{"formula": "orthorhombic Y3MoZn2", "sg": "Cmmm, #65", "xc": "ML-r²SCAN", "intrinsic resistivity at 300 K [uOhm cm]": 74}
{"formula": "rhombohedral Mg32Si7PdC32", "sg": "R-3m, #166", "xc": "ML-r²SCAN", "intrinsic resistivity at 300 K [uOhm cm]": 57}
{"formula": "ZnC", "sg": "P-3m1", "xc": "ML-r²SCAN", "intrinsic resistivity at 300 K [uOhm cm]": 9.6}
{"formula": "hexagonal Pt3ZnB", "sg": "P-62m, #189", "xc": "ML-GGA-PBEsol", "intrinsic resistivity at 300 K [uOhm cm]": 22.4}
{"formula": "Ti3Pd", "sg": "P63/mmc", "xc": "ML-r²SCAN", "intrinsic resistivity at 300 K [uOhm cm]": 75}
{"formula": "rhombohedral Li4Mg2ZnTi", "sg": "R3m, #160", "xc": "ML-r²SCAN", "intrinsic resistivity at 300 K [uOhm cm]": 32.3}
{"formula": "cubic BiPt3O4", "sg": "Pm-3n, #223", "xc": "ML-r²SCAN", "intrinsic resistivity at 300 K [uOhm cm]": 26.3}
{"formula": "rhombohedral Ta3Nb2CdSb2C3", "sg": "R-3m, #166", "xc": "ML-r²SCAN", "intrinsic resistivity at 300 K [uOhm cm]": 29.9}